Estimated by a model fitted to DFT

Crystal  Case  Functional  Result
B4 ZnO  Cu in place of one Zn atom next to Mo substituting for Zn  ML-estimated HSE06  Fermi-level-dependent binding energy at mid-gap 0.22 eV
diamond cubic Si  Ag on Si's site next to Pt on Si's site  ML-HSE06  pair binding energy at total charge +1 1.46 eV